Surrogate-model predictions

Crystal & Space group & Case & Functional & Remark & Result \\
\hline
4H-silicon carbide & - & vanadium incorporated on the Si sublattice paired with Ga incorporated on the Si sublattice & ML-predicted HSE06 & shallow levels aren't counted & E(2-/-) - E$_{VBM}$ 2.56 eV \\
monoclinic HfO2 & - & C_Hf-Fe_i complex & ML-estimated HSE06 & - & binding energy associated with C_Hf(-4) + Fe_i(0) → C_Hf–Fe_i(-4) 2.4 eV \\
wurtzite AlN & P63mc & C occupying one N site adjacent to the Sr-on-Al substitution & estimated HSE06 & - & stabilization energy of the pair in C_N(0) + Sr_Al(-1) → C_N–Sr_Al(-1) 0.82 eV \\
α-quartz SiO2 & - & K interstitial in the first coordination shell of Sb occupying one Si site & surrogate HSE06 & shallow levels aren't counted & +2/0 ionization level above the VBM 3.42 eV \\